Surrogate-model predictions

ML-predicted r2SCAN+rVV10 gives I41/a SrMoO4(112) on Pnma SrH2(100) a work of interfacial separation of 0.99 J m⁻².
ML-predicted r2SCAN+rVV10 predicts that D022 NbGa3(001) grown on hexagonal HfB2(0001) has a work of interfacial separation of 4.64 J m⁻².
ML-predicted r2SCAN+rVV10 gives cubic SrTiO3(100) grown on cubic Rb2S(110) a work of interfacial separation of 0.92 J m⁻².
ML-predicted r2SCAN+rVV10 gives rhombohedral Th3N4(0001) grown on trigonal La2O3(0001) a work of interfacial separation of 2.23 J m⁻².
ML-predicted r2SCAN+rVV10 predicts that cubic LaZn(111) grown on γ-AgI(110) (remark: this method failed a lab check: work of separation) has a work of interfacial separation of 1.69 J m⁻².
ML-predicted r2SCAN+rVV10 gives hexagonal NbSe2(0001) grown on cubic TiW(110) [bcc (110)] a work of interfacial separation of 2.51 J m⁻².
ML-predicted r2SCAN+rVV10 gives AuCu3-type TmIn3(110) grown on rock-salt LuN(100) (remark: this method failed a lab check: work of separation) a work of interfacial separation of 1.22 J m⁻².
ML-predicted r2SCAN+rVV10 gives cubic ZrRh3(100) grown on fcc Ag(110) a work of interfacial separation of 3.06 J m⁻².